1. AlCu6Y2 (P-3m1): ML-r²SCAN lowest unscreened intraband plasma energy over electric-field directions 4.09 eV
2. C16H12CuN8 (P3m1): ML-r2SCAN + spin-orbit coupling spin-orbit-induced spin splitting in the valence band 0.01 meV
3. Au2PuSr3O22 (R3m): ML-r2SCAN shifted to the HSE06 gap refractive index at a wavelength of 589 nm 1.97
4. Sc2O3 (C2/m), neutral Sc monovacancy (V_{Sc}), Sc-rich: ML-r²SCAN Δμ_tot 1.10 Bohr magnetons
5. V2Ca2GeTe2F6 (P-4m2): ML-r²SCAN atomic volume 17.9 Å³ per atom
6. Ce3Na5Se8 (R-3m): ML-r2SCAN+U atomic volume 26.9 Å³ per atom
7. Ca4Cu2Si2Pt (P21/m): ML-r²SCAN position of the reflectivity dip 466 nm
8. HgCd2TeS2 (Cmc21), (100) surface, from the bulk band edges: ML-HSE06 electron affinity 4.66 eV
9. GdLa2O (P4/nmm): ML-r²SCAN atomic volume 26.9 Å³ per atom
10. AgScTeS (F-43m): ML-HSE06 estimated min. direct gap 1.75 eV
11. Hf5U4P10 (C2/m): ML-r²SCAN absorptive part of the interband relative permittivity at 1.5 eV 15.9
12. ScSb3(PO4)6 (Pc): ML-HSE06 estimated SOC-corrected band gap 5.15 eV
13. NiCoScO6 (P-31c): ML-r²SCAN phonon free energy F_ph(200 K) 73.3 meV/atom
14. IrZr2Ba3O9 (Pnma): ML-r2SCAN+U phonon free energy F_ph(200 K) 38.9 meV/atom
15. CsUZrTe5 (Pmma): ML-r2SCAN+rVV10 modulus of hydrostatic compression 26 GPa
16. K3WCl7 (Cm): ML-r2SCAN+rVV10 shifted to the HSE06 gap direct absorption coefficient at 589 nm 0.1 per μm